A fitted model's guesses:

Calculations on Bi4SiP (P4/mcc) with ML-r2SCAN yield an avg. Im ε_inter for λ from 800 to 2500 nm of 52.8. With ML-r2SCAN, we obtain for Y2Tl2Nb (P4/mbm) an avg. Im ε_inter for λ from 800 to 2500 nm of 33.8. With ML-r2SCAN, we obtain for NbZnGa2Ge6N (Pm) an avg. Im ε_inter for λ from 800 to 2500 nm of 14.7. With ML-r2SCAN, we obtain for Pt5Bi4 (P21/c) an avg. Im ε_inter for λ from 800 to 2500 nm of 58.0. With ML-r2SCAN, we obtain for Sm5Ir3 (P4/ncc) an avg. Im ε_inter for λ from 800 to 2500 nm of 43.3. With ML-r2SCAN, we obtain for La2Co4Cu2Sn2Ru (P-42m) an avg. Im ε_inter for λ from 800 to 2500 nm of 39.9. With ML-r2SCAN, we obtain for MgAuZn4 (C2/m) an avg. Im ε_inter for λ from 800 to 2500 nm of 48.2. Calculations on Ra2TiBi2PtRh2O12 (P4/mmm) with ML-r2SCAN yield an avg. Im ε_inter for λ from 800 to 2500 nm of 1.6. With ML-r2SCAN, we obtain for MgScCr2N2 (R3m) an avg. Im ε_inter for λ from 800 to 2500 nm of 19.2. With ML-r2SCAN, we obtain for Zr3RuAu2 (P4/mmm) an avg. Im ε_inter for λ from 800 to 2500 nm of 42.8. With ML-r2SCAN, we obtain for LaMgCo (Cmcm) an avg. Im ε_inter for λ from 800 to 2500 nm of 40.1. With ML-r2SCAN, we obtain for CaY2P3 (Immm) an avg. Im ε_inter for λ from 800 to 2500 nm of 10.4.